the Al0.5Ga0.5As0.125Sb0.875/GaSb0.875As0.125 heterojunction grown on In0.875Ga0.125As(001) was studied in ML-HSE06 + SOC (remark: this method failed a lab check), where its CBO (GaAs0.125Sb0.875 − Al0.5Ga0.5As0.125Sb0.875) equals -0.4 eV.
Within ML-r2SCAN+rVV10, a film of strontium fluoride (111) [Fm-3m] on Ca3SnO (110) [Pm-3m] (remark: this method failed a lab check) is found to have a work of separation W_sep of 0.6 J/m2.
Within ML-r²SCAN, Si0.83Sc0.17O1.92 glass (remark: a learned potential made the glass) is found to have a ΔEf of -3.0 eV/atom.
Within ML-r2SCAN+rVV10, a film of bismuth oxychloride (001) [P4/nmm] on Sm2O2Te (101) [I4/mmm] (remark: this method failed a lab check) is found to have a work of separation W_sep of 0.5 J/m2.
Within ML-r²SCAN, Y3Ni2Sn7 [Cmmm] is found to have an E_form of -0.5 eV/atom.
potassium in titanium at 600 K was studied in ML-r²SCAN, where its Gibbs free energy of grain boundary segregation equals -0.5 eV.
Within ML-r2SCAN+rVV10, Si0.73Al0.14Nb0.13O2 glass (remark: a learned potential made the glass) is found to have a modulus of elasticity in tension of 65 GPa.
Ba4(HF2)(TaF6)3F4 [P-1] was studied in ML-r²SCAN, where its hole effective mass mh* equals 23 m_0.
The (001) surface of Ca2MgWO6 [P21/c] was studied in ML-r2SCAN+U, where its ionization potential (IP) equals 5.3 eV.
strontium hafnium boron lutetium oxynitride glass (Hf/(Sr+Hf+B+Lu) = 0.25, B/(Sr+Hf+B+Lu) = 0.24, Lu/(Sr+Hf+B+Lu) = 0.15, N/(N+O) = 0.35) was studied in ML-r2SCAN+rVV10 (remark: a learned potential made the glass), where its energy of formation equals -2.6 eV/atom.
Within ML-r2SCAN+rVV10 with HSE06 band edges, boron nitride (100) [F-43m] covered by lanthanum oxysulfide (01-11) [P-3m1] is found to have a VBO (La2O2S − BN) of -1.2 eV.
Within ML-r²SCAN, the (11-20) surface of MgFe intermetallic [R-3m] is found to have an E_vac − EF of 3.7 eV.
a film of Zr3Ge (110) [P4_2/n] on tungsten (100) [Im-3m], fit 4 was studied in ML-r2SCAN+rVV10 (remark: this method failed a lab check), where its work of separation W_sep equals 5.3 J/m2.
Within ML-r²SCAN, the V–Al antisite pair in Al4V2O11 (aluminum vanadium oxide) [P-1] (charge: 0) is found to have a formation energy of a close antisite pair of 1.4 eV.
Within ML-r²SCAN, a neutral vacant N site in InTi6O4N4 [P2_1/m] (N-rich) is found to have a formation energy of 3.7 eV.
a film of erbium monosilicide on InAlP2 (110) was studied in ML-r²SCAN, where its interfacial energy per unit area (γ_int) equals -0.3 J/m2.